Estimated by a model fitted to DFT

{"compound": "Ga(010)/ζ-Fe2N-structured Mo₂C(111)", "method": "estimated r2SCAN+rVV10", "remark": "this method has passed no lab check, and failed one on pairs that react", "work of separation W_sep [J m⁻²]": 3.05}